{"compound": "GdB6 on InAlAs2(110)", "method": "ML-r²SCAN with HSE06 band edges", "remark": "this method failed a lab check; 4f levels left out", "electron Schottky barrier [eV]": 0.37}
{"compound": "H-terminated diamond(111) covered by VPt3", "method": "ML-r²SCAN with HSE06 band edges", "remark": "this method failed a lab check", "electron Schottky barrier [eV]": 4.75}
{"compound": "ZnTe(110) covered by NbB", "method": "ML-r²SCAN with HSE06 band edges", "remark": "this method failed a lab check", "electron Schottky barrier [eV]": 1.00}
{"compound": "GaN(0001) covered by OsB2", "method": "ML-r²SCAN with HSE06 band edges", "remark": "this method failed a lab check", "electron Schottky barrier [eV]": 0.97}
{"compound": "InGaAs2(110) covered by Nb3Au2", "method": "ML-r²SCAN with HSE06 band edges", "remark": "this method failed a lab check", "electron Schottky barrier [eV]": -0.06}
{"compound": "O-terminated diamond(110) covered by ScIr", "method": "ML-r²SCAN with HSE06 band edges", "remark": "this method failed a lab check", "electron Schottky barrier [eV]": 3.87}
{"compound": "ZnO(0001) covered by Gd5Si3", "method": "ML-r²SCAN with HSE06 band edges", "remark": "this method failed a lab check; 4f levels left out", "electron Schottky barrier [eV]": -0.56}
{"compound": "InGaAs2(110) covered by Mo3Os", "method": "ML-r²SCAN with HSE06 band edges", "remark": "this method failed a lab check", "electron Schottky barrier [eV]": -0.15}
{"compound": "N-terminated diamond(100) covered by ZrRh3", "method": "ML-r²SCAN with HSE06 band edges", "remark": "this method failed a lab check", "electron Schottky barrier [eV]": 3.31}
{"compound": "H-terminated diamond(100) covered by CuS2", "method": "ML-r²SCAN with HSE06 band edges", "remark": "this method failed a lab check", "electron Schottky barrier [eV]": 4.91}
{"compound": "GaN(000-1) covered by YSn3", "method": "ML-r²SCAN with HSE06 band edges", "remark": "this method failed a lab check", "electron Schottky barrier [eV]": 0.49}
{"compound": "YIn on N-terminated diamond(001)", "method": "ML-r²SCAN with HSE06 band edges", "remark": "this method failed a lab check", "electron Schottky barrier [eV]": 3.55}
{"compound": "LaSi on GaN(000-1)", "method": "ML-r²SCAN with HSE06 band edges", "remark": "this method failed a lab check", "electron Schottky barrier [eV]": 0.88}
{"compound": "IrSn2 on GaN(0001)", "method": "ML-r²SCAN with HSE06 band edges", "remark": "this method failed a lab check", "electron Schottky barrier [eV]": 0.84}
{"compound": "InP(110) covered by Nb5Sb4", "method": "ML-r²SCAN with HSE06 band edges", "remark": "this method failed a lab check", "electron Schottky barrier [eV]": 0.39}
{"compound": "Ta on GaN(0001)", "method": "ML-r²SCAN with HSE06 band edges", "remark": "this method failed a lab check", "electron Schottky barrier [eV]": 0.58}